Ag3ScGeO5 in P2_1/c, at a temperature of 300 K by ML-DFT (r2SCAN) -> kL (no isotope scattering) 2.72 W m⁻¹ K⁻¹
KCuSnTe2 in Pnma, at a temperature of 300 K by ML-DFT (r2SCAN) -> kL (no isotope scattering) 0.49 W m⁻¹ K⁻¹
ZnAl10O16 in R3m, at 300 K by ML-DFT (r2SCAN) -> kL (no isotope scattering) 22.1 W m⁻¹ K⁻¹
K5Hf2SbSe6S3 in Cmc2_1, temperature: 300 by ML-DFT (r2SCAN) -> direction-averaged phonon thermal conductivity of the isotopically pure crystal at room temperature from the Boltzmann transport equation with r2SCAN 0.47 W m⁻¹ K⁻¹